Estimated by a model fitted to DFT

surrogate r2SCAN+rVV10 run on Pm-3n Nb3Au(100) on Im-3m Nb(100) finished: W_sep = 4.4 J/m²
surrogate r2SCAN+rVV10 run on P4/mmm TiAl(101) on Pm-3m CoAl(110) finished: W_sep = 3.92 J/m²
surrogate r2SCAN+rVV10 run on P4/nmm InBi(102) on Fm-3m Yb(110) finished: W_sep = 1.9 J/m²
surrogate r2SCAN+rVV10 run on Fm-3m Fe3Si(100) on P4/mmm FeNi(001) finished: W_sep = 5.34 J/m²
surrogate r2SCAN+rVV10 run on Pm-3m Sc3InN(100) on P42/mnm MgF2(110) (remark: this method failed a lab check: work of separation) finished: W_sep = 0.83 J/m²
surrogate r2SCAN+rVV10 run on Pbcn FeAl3Si2(001) on P21/m HfTe3(001) finished: W_sep = 0.96 J/m²
surrogate r2SCAN+rVV10 run on Cu(111)/Sr-terminated SrZrO3(010) interface (remark: this method failed a lab check: a work of adhesion's change between two substrates) finished: W_sep = 1.17 J/m²
surrogate r2SCAN+rVV10 run on P6222 TaGe2(10-11) on Pm-3m PrHg(111) finished: W_sep = 2.53 J/m²
surrogate r2SCAN+rVV10 run on Ccce AuSn4(001) on Im-3m V(110) finished: W_sep = 3.02 J/m²
surrogate r2SCAN+rVV10 run on F-43m CuI(110) on I-42d CuInTe2(110) finished: W_sep = 0.67 J/m²
surrogate r2SCAN+rVV10 run on Pm-3m SrMg(100) on Pnma Cr3C2(001) finished: W_sep = 2.34 J/m²
surrogate r2SCAN+rVV10 run on Pm-3m NbIr3(100) on Fd-3m MgIn2S4(100) (remark: this method failed a lab check: work of separation) finished: W_sep = 2.52 J/m²
surrogate r2SCAN+rVV10 run on P63/mmc Ti2GaN(0001) on Fm-3m Al(110) finished: W_sep = 3.71 J/m²
surrogate r2SCAN+rVV10 run on Cmcm HfTe5(010) on P-3m1 Mg3Sb2(0001) (remark: this method failed a lab check: work of separation) finished: W_sep = 0.4 J/m²
surrogate r2SCAN+rVV10 run on P63/mmc CrSb(10-10) on Pnma SrRuO3(010) finished: W_sep = 2.28 J/m²
surrogate r2SCAN+rVV10 run on Pm-3m FeNi3(100) on P4/mmm NbRu(101) finished: W_sep = 4.99 J/m²
surrogate r2SCAN+rVV10 run on F-43m CdS(110) on I-42d CuGaSe2(101) finished: W_sep = 0.54 J/m²
surrogate r2SCAN+rVV10 run on Fd-3m ZnCr2O4(100) on Fm-3m LiF(100) finished: W_sep = 0.53 J/m²
surrogate r2SCAN+rVV10 run on I41/amd CaCrO4(101) on R-3c Ga2O3(10-11) finished: W_sep = 0.84 J/m²
surrogate r2SCAN+rVV10 run on I4/mcm Ta2Si(211) on C2/m HgCdO2(11-1) (remark: this method failed a lab check: work of separation) finished: W_sep = 2.93 J/m²
surrogate r2SCAN+rVV10 run on P-3m1 CaMg2N2(0001) on I-42d CuBSe2(110) finished: W_sep = 0.53 J/m²
surrogate r2SCAN+rVV10 run on P-3m1 TiTe2(0001) on Im-3m K(111) finished: W_sep = 0.87 J/m²
surrogate r2SCAN+rVV10 run on Fe(110)/YAlO3(010) interface (remark: this method failed a lab check: a work of adhesion's change between two substrates) finished: W_sep = 2.34 J/m²
surrogate r2SCAN+rVV10 run on I4/m Ti5Te4(110) on P4/nmm WO3(001) (remark: this method failed a lab check: work of separation) finished: W_sep = 0.79 J/m²
surrogate r2SCAN+rVV10 run on Ga(010)/TiB(210) interface (remark: this method has passed no lab check, and failed one on pairs that react) finished: W_sep = 2.89 J/m²
surrogate r2SCAN+rVV10 run on I4/mmm In(110) on Pnma YCuS2(100) (remark: this method failed a lab check: work of separation) finished: W_sep = 0.57 J/m²
surrogate r2SCAN+rVV10 run on R-3m Ti8C5(0001) on Pm-3m TmTl(111) finished: W_sep = 2.93 J/m²
surrogate r2SCAN+rVV10 run on Fm-3m ScS(100) on Fd-3m LaNi2(100) finished: W_sep = 1.78 J/m²
surrogate r2SCAN+rVV10 run on Pm-3m MgAu(111) on F-43m GaAs(111)A (remark: this method failed a lab check: work of separation) finished: W_sep = 1.58 J/m²
surrogate r2SCAN+rVV10 run on Pnma NiSi(111) on Im-3m Cr(110) finished: W_sep = 4.46 J/m²
surrogate r2SCAN+rVV10 run on P-6m2 MoP(0001) on P-3m1 CaMg2Bi2(0001) (remark: this method failed a lab check: work of separation) finished: W_sep = 2.16 J/m²
surrogate r2SCAN+rVV10 run on Mo(110)/MgTiO3(0001) interface (remark: this method failed a lab check: a work of adhesion's change between two substrates) finished: W_sep = 1.42 J/m²